Machine-learning estimates, not calculations

Task: estimate the estimated HSE06 result for a complex of Mg on the Zn site and Re on the In site in InGaZnO4 in P2/m (an ordered alloy).
Answer: pair binding energy (Mg_Zn(0) + Re_In(0) → Mg_Zn–Re_In(0)) 0.02 eV

Q: What does surrogate HSE06 give for W(Ga) diffusing via V(Ga), q = 0 in GaN (wurtzite)?
A: The rate-limiting migration barrier is 3.08 eV.

Task: estimate the estimated HSE06 result for the Nb_Sn-Sc_Sn complex in rutile SnO2.
Answer: complex binding energy, Nb_Sn(+1) + Sc_Sn(0) → Nb_Sn–Sc_Sn(+1) 0.41 eV

Task: estimate the ML-predicted HSE06 result for a single Be atom replacing Al next to one Na atom in place of a host Al atom in wurtzite AlN in P63mc.
Answer: binding energy (Fermi level at the valence band's top) 0.82 eV

Task: estimate the estimated HSE06 result for a nearest-neighbor pair of interstitial H and P in place of one Si atom in silicon (remark: shallow levels aren't counted).
Answer: transition level below conduction band (+2/0) 1.06 eV

Task: estimate the surrogate HSE06 result for one O atom in place of a host N atom with Sb at a site normally held by Si as its nearest neighbour in β-Si3N4 (remark: shallow levels aren't counted).
Answer: position of the 0/-2 level above the VBM 4.36 eV

Q: What does ML-estimated HSE06 give for one F atom in an interstitial position directly beside substitutional Fe on the Hf site in monoclinic HfO2 (remark: shallow levels aren't counted)?
A: The ε(-1/-2) referenced to the valence band edge is 1.93 eV.

Q: What does ML-estimated HSE06 give for a Zr vacancy paired with a vacancy on the Zr site in monoclinic ZrO2 (remark: shallow levels aren't counted)?
A: The transition level above valence band (-3/-4) is 2.15 eV.

Task: estimate the ML-HSE06 result for the nearest-neighbour configuration of one Mn atom in an interstitial position and substitutional Fe on the Ti site in rutile TiO2.
Answer: binding energy with the Fermi level at mid-gap 0.56 eV

Task: estimate the estimated r2SCAN result for Nb on Ca moving with a neighbouring V_Ca, q = +1 in fluorite CaF2.
Answer: activation energy for migration 3.08 eV

Q: What does ML-HSE06 give for a nearest-neighbor pair of interstitial molybdenum and a sulfur vacancy in bulk 2H-MoS2?
A: The energy lowering upon pairing, v_S(-1) + Mo_i(+1) → v_S–Mo_i(0) is 2.73 eV.

Task: estimate the ML-predicted HSE06 result for a B_Si substitution paired with a manganese interstitial in 3C-SiC.
Answer: complex binding energy with E_F at mid-gap 2.43 eV

Task: estimate the ML-HSE06 result for Re on In's site next to interstitial Cl in bixbyite In2O3.
Answer: E_B (neutral) 0.21 eV

Task: estimate the surrogate HSE06 result for Na on Si's site next to Si on O's site in alpha-quartz SiO2.
Answer: binding energy associated with Na_Si(-3) + Si_O(0) → Na_Si–Si_O(-3) 1.64 eV

Q: What does estimated HSE06 give for the C_W substitutional defect paired with the H interstitial at nearest-neighbour distance in bulk 2H-WS2?
A: The binding energy (positive if they attract) (Fermi level at the valence band's top) is 1.44 eV.

Q: What does ML-HSE06 give for C on O's site next to Na on Mg's site in MgO in Fm-3m (remark: shallow levels aren't counted)?
A: The -1/-2 level relative to the VBM is 4.14 eV.